| Compound | Symmetry | System | Theory | Remark | Result |
|---|---|---|---|---|---|
| amorphous Ga1O1.29N0.14 on 4H-SiC | - | - | ML-r2SCAN with hybrid band edges | a learned potential made the glass; this method failed a lab check | conduction band offset (Ga₁O₁.₂₉N₀.₁₄ relative to 4H-SiC) -1.13 eV |
| ZrGeO₄ | I4₁/a | Al_Zr, at the chemical potential limit most favorable to the defect | ML-r2SCAN with HSE06 band edges | further charges may be stable | defect formation energy at mid-gap 1.75 eV |
| LuY₃N₄ | Cmmm | - | ML-r2SCAN and HSE06 | - | static dielectric constant ε0 72 |
| R-3m Bi4Te3(10-14) on P63/mmc AuSn(0001) | - | - | ML-r2SCAN+rVV10 | this method failed a lab check | work of separation 1.18 J/m² |
| Hf₂TeS₆ | C2/m | As_S, at the chemical potential limit most favorable to the defect | ML-r2SCAN+rVV10 with HSE06 band edges | further charges may be stable | defect formation energy at mid-gap 1.24 eV |
| MnCoSi2 | Amm2 | - | ML-r2SCAN | - | G 111 GPa |
| F-43m BN(100) on Pm-3m SrMnO3(100) | - | - | ML-r2SCAN+rVV10 with HSE06 band edges | - | valence band offset (BN relative to SrMnO₃) 0.45 eV |
| Ir(001) on MgSiN2(010) (β-NaFeO2 structure) | - | - | ML-r2SCAN+rVV10 with HSE06 band edges | - | n-type Schottky barrier height 3.26 eV |
| K₂TeO₃ | P3̄ | N_O | ML-HSE06 | further charges may be stable | (0/-) level relative to the valence band maximum 2.58 eV |
| NaNiCoO₄ | C2/m | (110) facet | ML-r2SCAN+U | - | ionisation energy 5.22 eV |
| Cs2PaF7 | C2/c | - | ML-r2SCAN | - | effective mass of a hole (m*h) 18.3 mₑ |
| cubic NbIr₃(110) contact to monoclinic GdNbO₄(010) | - | - | ML-r2SCAN+rVV10 with HSE06 band edges | this method failed a lab check; 4f levels left out | n-type Schottky barrier height 0.97 eV |
| a-Te₀.₆₇Se₀.₁₈Sb₀.₁₁Si₀.₀₄ | - | - | ML-r2SCAN+D3 | a learned potential made the glass | estimated band gap Eg excluding band-tail states 0.96 eV |
| BaB₂F₈ | P4/mmm | - | ML-HSE06 | - | estimated energy band gap 10.09 eV |
| In₀.₆₂₅Al₀.₀₆₂₅Ga₀.₃₁₂₅As/In₀.₃₁₂₅Ga₀.₆₈₇₅As heterojunction, pseudomorphic on InP(110) | - | - | ML-HSE06 + spin-orbit coupling | this method failed a lab check | conduction band offset (In₀.₃₁₂₅Ga₀.₆₈₇₅As relative to In₀.₆₂₅Al₀.₀₆₂₅Ga₀.₃₁₂₅As) -0.07 eV |
| cubic TaRuSb(110)/rhombohedral Ba₃P₂O₈(0001) | - | - | ML-r2SCAN+rVV10 | this method failed a lab check | work of separation 0.73 J/m² |